Estimated by a model fitted to DFT

- P63mc KSnAs(10-10) on Fm-3m MgO(100): ML-predicted r2SCAN+rVV10 work of separation (WoS) 0.41 J/m²
- Fm-3m PaAs(100) on Pm-3n V3Sn(100): ML-predicted r2SCAN+rVV10 work of separation (WoS) 2.39 J/m²
- Pm-3m Ni3Si(110) on I4/mmm Mn2Au(110): ML-predicted r2SCAN+rVV10 work of separation (WoS) 3.67 J/m²
- Fm-3m DyH2(111) on P-3m1 PtSe2(0001): ML-predicted r2SCAN+rVV10 work of separation (WoS) 1.65 J/m²